{"formula": "MgZn7O8", "sg": "P3m1", "case": "Li on Mg's site", "xc": "ML-DD-RSH-CAM", "remark": "further charges may be stable", "(0/-) level relative to the valence band maximum [eV]": 1.48}
{"formula": "ZnSnO3", "sg": "R3c", "case": "Cl on O's site", "xc": "ML-HSE06", "remark": "further charges may be stable", "(0/-) level relative to the valence band maximum [eV]": 3.52}
{"formula": "Al4SnS7", "sg": "Pc", "case": "In on Sn's site", "xc": "ML-DD-RSH-CAM", "remark": "further charges may be stable", "(0/-) level relative to the valence band maximum [eV]": 1.88}
{"formula": "Bi₅GaSi₆O₂₁", "sg": "C2", "case": "Al dopant on a Si site (Al_{Si})", "xc": "ML-DD-RSH-CAM", "remark": "further charges may be stable", "(0/-) level relative to the valence band maximum [eV]": 1.30}
{"formula": "Mg₃V₂Si₄O₁₄", "sg": "P-1", "case": "vacancy on the vanadium sublattice (v_{V})", "xc": "ML-HSE06", "remark": "further charges may be stable", "(0/-) level relative to the valence band maximum [eV]": 1.57}
{"formula": "CaSe", "sg": "R3", "case": "Nd on Ca's site", "xc": "ML-r²SCAN with HSE06 band edges", "remark": "further charges may be stable; 4f levels left out", "(0/-) level relative to the valence band maximum [eV]": 3.37}
{"formula": "Au₃NbTe₄", "sg": "P-43m", "case": "N dopant on a Te site (N_{Te})", "xc": "ML-HSE06", "remark": "further charges may be stable", "(0/-) level relative to the valence band maximum [eV]": 0.08}
{"formula": "C₆H₁₁BrO₂", "sg": "P2₁/c", "case": "Li dopant on a H site (Li_{H})", "xc": "ML-HSE06", "remark": "further charges may be stable", "(0/-) level relative to the valence band maximum [eV]": 5.16}
{"formula": "Zn2VN3", "sg": "Cmc21", "case": "Li on Zn's site", "xc": "ML-r²SCAN with HSE06 band edges", "remark": "further charges may be stable", "(0/-) level relative to the valence band maximum [eV]": 0.09}
{"formula": "CaRh2(SeO3)4", "sg": "P-1", "case": "Ca on Rh's site", "xc": "ML-HSE06", "remark": "further charges may be stable", "(0/-) level relative to the valence band maximum [eV]": 0.34}
{"formula": "NaTaF₆", "sg": "R-3", "case": "interstitial F (Fᵢ)", "xc": "ML-DD-RSH-CAM", "remark": "further charges may be stable", "(0/-) level relative to the valence band maximum [eV]": 5.88}
{"formula": "Sr₃WO₆", "sg": "P2₁/c", "case": "H in an interstitial position (Hᵢ)", "xc": "ML-DD-RSH-CAM", "remark": "further charges may be stable", "(0/-) level relative to the valence band maximum [eV]": 5.51}
{"formula": "FeSb₃O₉", "sg": "P2₁/m", "case": "Pb dopant on a Fe site (Pb_{Fe})", "xc": "ML-r²SCAN with HSE06 band edges", "remark": "further charges may be stable", "(0/-) level relative to the valence band maximum [eV]": 1.96}
{"formula": "Zr₃SiO₈", "sg": "I-42m", "case": "Nb dopant on a Zr site (Nb_{Zr})", "xc": "ML-r²SCAN with HSE06 band edges", "remark": "further charges may be stable", "(0/-) level relative to the valence band maximum [eV]": 4.51}
{"formula": "GeS₂", "sg": "P2₁/c", "case": "S-on-Ge antisite (S_{Ge})", "xc": "ML-HSE06", "remark": "further charges may be stable", "(0/-) level relative to the valence band maximum [eV]": 2.33}
{"formula": "C17H21BrO", "sg": "P21", "case": "Se on Br's site", "xc": "ML-HSE06", "remark": "further charges may be stable", "(0/-) level relative to the valence band maximum [eV]": 2.83}
{"formula": "Rb₄TiCu₂Ag₁₀S₁₀", "sg": "I-42m", "case": "vacancy on the Cu sublattice (V_{Cu})", "xc": "ML-HSE06", "remark": "further charges may be stable", "(0/-) level relative to the valence band maximum [eV]": 0.07}
{"formula": "GaP", "sg": "F-43m", "case": "Ga-on-P antisite (Ga_{P})", "xc": "ML-HSE06", "remark": "further charges may be stable", "(0/-) level relative to the valence band maximum [eV]": 0.88}
{"formula": "ScPSe₃S", "sg": "P-1", "case": "I dopant on a S site (I_{S})", "xc": "ML-HSE06", "remark": "further charges may be stable", "(0/-) level relative to the valence band maximum [eV]": 1.41}
{"formula": "ZnAl₁₀O₁₆", "sg": "R3m", "case": "Mg dopant on an Al site (Mg_{Al})", "xc": "ML-r²SCAN with HSE06 band edges", "remark": "further charges may be stable", "(0/-) level relative to the valence band maximum [eV]": 1.38}
{"formula": "Bi₂S₆O₂₁", "sg": "P-1", "case": "Ni dopant on a Bi site (Ni_{Bi})", "xc": "ML-r²SCAN+rVV10 with HSE06 band edges", "remark": "further charges may be stable", "(0/-) level relative to the valence band maximum [eV]": 1.63}
{"formula": "Sr(SeCN)₂", "sg": "C2/c", "case": "N-on-Se antisite (N_{Se})", "xc": "ML-r²SCAN with HSE06 band edges", "remark": "further charges may be stable", "(0/-) level relative to the valence band maximum [eV]": 1.41}
{"formula": "Cs2ZrO3", "sg": "Cc", "case": "Zr on Cs's site", "xc": "ML-r²SCAN with HSE06 band edges", "remark": "further charges may be stable", "(0/-) level relative to the valence band maximum [eV]": 4.76}
{"formula": "Ag₂PbP₂O₇", "sg": "P-1", "case": "N dopant on an O site (N_{O})", "xc": "ML-HSE06", "remark": "further charges may be stable", "(0/-) level relative to the valence band maximum [eV]": 1.24}